Every entry in this file is a machine-learned estimate of what the listed functional would return, not a calculated or measured result. Some random noise has been added.

The ML-estimated HSE06 prediction for the E_bind (energy released on pairing) for neutral pair from neutral constituents of the (Co_Cd–Agᵢ) defect complex in zinc-blende CdTe (F4̄3m) is 0.7 eV.
Property: binding energy (isolated defects minus complex) for neutral pair from neutral constituents; system: interstitial Al next to interstitial Fe in HfSiO4 (I41/amd); ML-estimated HSE06 value: -0.5 eV.
When the Mo_{Ti}–Vac_{Ti} pair in anatase titanium dioxide is treated with ML-estimated HSE06, the pair binding energy for neutral defects (positive if bound) is about 2.6 eV.
ML-estimated HSE06 puts the binding energy of the complex for neutral defects (isolated defects minus complex) for Fe on Cd's site next to Ta on Cd's site in zinc-blende CdTe (F-43m) at 0.48 eV.
The table lists the ML-estimated HSE06 binding energy of the complex for neutral pair from neutral constituents (isolated defects minus complex) for a complex of an Al vacancy defect and a H interstitial defect in rhombohedral perovskite AlLaO3 as 5.58 eV.
For a system consisting of Si_O–Taᵢ in tetragonal strontium titanate (I4/mcm), the ML-estimated HSE06 binding energy (positive if they attract) (between neutral defects) is 2.8 eV.
Note on a complex of substitutional aluminum and substitutional nickel in cubic diamond (carbon): Eb (positive = bound) for neutral defects with ML-estimated HSE06 is 1.71 eV.
The ML-estimated HSE06 data give the pairing energy for neutral pair from neutral constituents (energy cost of separating the pair) for the C-Sc pair (C_{F}–Sc_{Ca}) in calcium fluoride (CaF₂) (Fm-3m, cubic) as 4.11 eV.
